These calculated values have been blurred a little, so none is exact.

Q: What is the approximate r2SCAN meta-GGA segregation energy (from the interior of Ge) for interstitial fluorine at the interface of Si0.5Ge0.5 grown on (001)-oriented germanium (1.55×10¹⁴ cm⁻²) (remark: the alloy is an ordered stand-in)? A: about -0.33 eV.
Q: What is the approximate r2SCAN+rVV10 with HSE06 band edges electron barrier from the lower sheet into the upper for 1L-PbI2/1L-HfS2? A: 0.77 eV.
Turning to substitutional silicon on the boron site next to a boron vacancy defect in cubic boron nitride (F-43m), the approximate HSE06 hybrid DFT binding energy (positive if they attract) (Fermi level at mid-gap) amounts to 2.3 eV.
The entry for F on O's site next to Si on La's site in hexagonal La2O3 (P-3m1) (remark: a level of F_O(0) may be missing) records the approximate HSE06 hybrid DFT binding energy (positive if they attract) (between neutral defects) as 0.38 eV.
According to approximate r2SCAN+rVV10 with HSE06 band edges, the electron barrier from the lower sheet into the upper for 1L-PbBi2Te4/1L-In2Se3-oct equals -0.04 eV.
Here the migration barrier (in all three dimensions) for gold diffusing interstitially in tetragonal strontium titanate (q=+1) is given by approximate HSE06 hybrid DFT as about 1.26 eV.
The approximate r2SCAN+rVV10 value of the work of separation for Pm-3m TlCl(100) on P4/nmm SmSF(001) is about 0.6 J/m².
Property: binding energy (positive if they attract) (between neutral defects); system: substitutional tin on the indium site next to substitutional zinc on the gallium site in CuAu-type InGaAs2 (atomically ordered alloy); approximate HSE06 hybrid DFT value: about 0.6 eV.
